Throughout this document, values are a machine-learned model's estimates of what the named functional would produce, not calculations or measurements. Some random noise has been added.

The predicted defect-defect binding energy for an extra Mn atom between lattice sites next to the Ru_i defect in In2O3 (remark: all defects neutral), using ML-estimated HSE06, is about 1.0 eV.
Next is a pair of adjacent defects in wurtzite GaN comprising the Mn_Ga substitutional defect and Co substituting for Ga, where ML-estimated HSE06 puts the pair binding energy (energy of the isolated neutral defects minus that of the neutral pair) at 1.0 eV.
In ML-estimated HSE06, the neutral complex binding energy associated with the 1NN complex of the C_i defect with the Re_Si substitutional defect in SiGe, ordered as zinc blende (the real alloy is random) is about 2.17 eV.
The ML-estimated HSE06 functional places the pair binding energy (energy of the isolated neutral defects minus that of the neutral pair) for substitutional O on the Si site and S occupying one Si site side by side in silicon at 2.1 eV.
If you need the pair binding strength (energy by which the neutral pair lies below its separate neutral constituents) for the nearest-neighbour configuration of an interstitial Ni atom and a single Al interstitial in bulk hexagonal BN, ML-estimated HSE06 gives 2.8 eV.
With exchange and correlation described by ML-estimated HSE06, the pair binding energy for the O-on-Si substitution paired with a substitutional Co atom at nearest-neighbour distance in silicon (remark: all defects neutral) is 1.9 eV.
Estimated bulk-to-interface segregation energy for substitutional Te at an interface site in the Ni3Si/Ge(110) stack (remark: an idealized interface) (ML-estimated r2SCAN): about -2.1 eV.
According to ML-estimated HSE06, the defect-pair binding energy (all species neutral, positive for attraction) for a complex of the P-on-O substitution and Br on the O sublattice at nearest-neighbour separation in BeO (P63mc) equals 5.5 eV.
Within the ML-estimated r2SCAN approximation, the work of adhesion (energy per area to part the interface into relaxed surfaces, leaving the impurity where the energy is lower) for the Mo(110)/Hf-ended SrHfO3(101) (orthorhombic perovskite structure) stack with O at an areal density of 13.6 nm^-2 between the layers (remark: not checked against measurements) takes the value 0.4 J/m2.
The ML-estimated HSE06 prediction for the defect-pair binding energy (all species neutral, positive for attraction) of substitutional Hf on the Ga site and one F atom in place of a host As atom on neighbouring sites in GaAs is 1.22 eV.
With the ML-estimated HSE06 functional, the defect-pair binding energy (all species neutral, positive for attraction) for La2O3 (P-3m1) containing the Al interstitial and a single Mn interstitial as nearest neighbours works out to 0.7 eV.
For the complex formed when the Ni_i defect joins a complex of one vacancy and one Si on adjoining lattice sites in Ge (Fd-3m), the ML-estimated HSE06 trapping energy (energy released when the neutral cluster binds one more neutral interstitial) is about 3.66 eV.
